Estimated by a model fitted to DFT

formula & system & theory & remark & 0/-1 level, VBM-referenced [eV] \\
\hline
α-Al2O3 & lithium at an aluminum site next to an extra, interstitial carbon atom & ML-HSE06 & shallow levels aren't counted & 3.66 \\